compound	symmetry	system	method	result
FePd4Co5	Cmmm	(151) surface	ML-r2SCAN meta-GGA	surface energy 1.9 J/m2
Ba2SnTe2Se2(10-2) surface	P21/m	-	ML-r²SCAN+rVV10	ionization energy 4.5 eV